Machine-learning estimates, not calculations

Ni3Ge(111)/SeO2(100) stack by surrogate r2SCAN+rVV10 (remark: this method failed a lab check: work of separation) → interface separation energy 0.67 J/m^2
MnO2(100)/ScTaO4(110) stack by surrogate r2SCAN+rVV10 → interface separation energy 1.46 J/m^2
P-3m1 Co2AlSi2(0001) on I41/amd Mo2N(101) by surrogate r2SCAN+rVV10 → interface separation energy 4.51 J/m^2
BaMoO3(110)/KAuO2(010) stack by surrogate r2SCAN+rVV10 (remark: this method failed a lab check: work of separation) → interface separation energy 0.28 J/m^2
Pt2Si(101)/Ti3InN(111) stack by surrogate r2SCAN+rVV10 → interface separation energy 3.68 J/m^2
P6/mmm TiB2(10-11) on Fm-3m SnF3(100) by surrogate r2SCAN+rVV10 (remark: this method failed a lab check: work of separation) → interface separation energy 1.1 J/m^2
FeAl3Si2(001)/AgIn5Se8(001) stack by surrogate r2SCAN+rVV10 (remark: this method failed a lab check: work of separation) → interface separation energy 1.41 J/m^2
LaMg2(111)/NdCd(111) stack by surrogate r2SCAN+rVV10 → interface separation energy 1.8 J/m^2
LaCd(100)/MgAu(111) stack by surrogate r2SCAN+rVV10 → interface separation energy 2.58 J/m^2
La2BiO2(101)/YVO4(100) stack by surrogate r2SCAN+rVV10 (remark: this method failed a lab check: work of separation) → interface separation energy 1.03 J/m^2
Ba3TiS5(001)/PtGeSe(100) stack by surrogate r2SCAN+rVV10 → interface separation energy 1.06 J/m^2
PtCoO2(0001)/Co2B(101) stack by surrogate r2SCAN+rVV10 → interface separation energy 5.53 J/m^2
NiTe2(0001)/CaF2(111) stack by surrogate r2SCAN+rVV10 (remark: this method failed a lab check: work of separation) → interface separation energy 0.29 J/m^2
KErTe2(0001)/YScO3(001) stack by surrogate r2SCAN+rVV10 → interface separation energy 0.38 J/m^2
TaN(11-20) [P-6m2]/Co2MnSi(111) stack by surrogate r2SCAN+rVV10 → interface separation energy 3.84 J/m^2
AlTaO4(010)/AgScO2(01-12) stack by surrogate r2SCAN+rVV10 → interface separation energy 1.54 J/m^2